Provenance: each value below was estimated by a machine-learned model emulating the named method, and none was calculated or measured. Some random noise has been added.

We report the ML-predicted r2SCAN+rVV10 relaxed work of separation for NiAl(110) on Ti2N(110) (anti-rutile structure) with Al at a dose of 4.8e14 cm^-2 between them (remark: this method has passed no lab check, and failed one on pairs that react) as 2.9 J/m².
Evaluating the film-substrate work of separation (including relaxation, with the impurity remaining on the surface where it is more stable) for Mo(110) bonded to FeSi-type CoSi(110) with S at 13.5 atoms per nm² in between (remark: not checked against measurements) with ML-predicted r2SCAN gives about 1.1 J/m².
The work of separation after relaxation obtained with ML-predicted r2SCAN for the Pd(001)-on-PtCoO2(11-20) (delafossite structure) interface carrying 1.4e15 Mn atoms per square centimetre (remark: not checked against measurements) is 3.6 J/m2.
Q: What is the ML-predicted r2SCAN+rVV10 relaxed separation work (lower of the values for leaving the impurity on the film or on the substrate) for the In(101)/TiN(110) (rock salt structure) interface after the addition of Cl at 2.0 atoms per nm² (remark: this method has passed no lab check, and failed one on pairs that react)? A: about 1.26 J/m².
Note on La(001) on Hf-ended orthorhombic perovskite-type SrHfO3(101) with 2/3 ML of C trapped beneath the film (remark: this method failed a lab check: a work of adhesion's change between two substrates): relaxed film-substrate work of separation with ML-predicted r2SCAN+rVV10 is about 1.4 J/m².
The predicted relaxed separation work for rock salt-type KBr(110) coated with Be(0001), with O at a dose of 7.7e14 cm^-2 at the boundary (remark: this method failed a lab check: a work of adhesion's change between two substrates), using ML-predicted r2SCAN+rVV10, is 0.35 J/m².
Density functional theory with ML-predicted r2SCAN puts the relaxed work of separation for an overlayer of NiAl(110) on TaN(11-20) (ε-TaN structure) with 0.39 ML of O at the buried interface (remark: not checked against measurements) at about 0.96 J/m2.
For Cr(110) on Zr-ended SrZrO3(101) (orthorhombic perovskite structure) with S impurities at 6.0e14 cm⁻² trapped beneath the film (remark: not checked against measurements), the ML-predicted r2SCAN impurity-modified work of separation is 0.3 J/m².
Entry for AgMg(110) on fluorite-type CoSi2(111) with 8.2e14 H atoms per square centimetre where the two meet (remark: not checked against measurements): ML-predicted r2SCAN work of adhesion (energy per area to part the interface into relaxed surfaces, leaving the impurity where the energy is lower) = about 1.1 J/m2.
